Machine-learning estimates, not calculations

P6/mmm LaZn5(10-10) on Fm-3m Al(110) | ML-predicted r2SCAN+rVV10 | work of separation 2.86 J/m²
bcc Nb(110)/wurtz-stannite Cu<sub>2</sub>ZnSiS<sub>4</sub>(010) | ML-predicted r2SCAN+rVV10 (remark: this method failed a lab check: work of separation) | work of separation 1.95 J/m²
Ni(111) deposited on Si-terminated caesium chloride-type RuSi(111) | ML-predicted r2SCAN+rVV10 (remark: this method has passed no lab check, and failed one on pairs that react) | work of separation 4.02 J/m²
tetragonal VNi<sub>3</sub>(001)/α-Cr<sub>2</sub>O<sub>3</sub>(0001) | ML-predicted r2SCAN+rVV10 (remark: this method failed a lab check: work of separation) | work of separation 2.86 J/m²